Estimates, from a fitted model

# ML-estimated volume per atom V₀ [Å³]; ML-estimated Debye temperature [kelvins]
CuH6ClN2 = 10.5, 299
YGa3Ru = 17.4, 339
SbTeI3F6 = 25, 133
Cs2RbHoF6 = 22, 209
LiScGe = 17.5, 469
SrBi2S4 = 26, 207
Li2Nb4Fe3H4O16 = 10.4, 461
K2SrCaV2O8 = 15.6, 380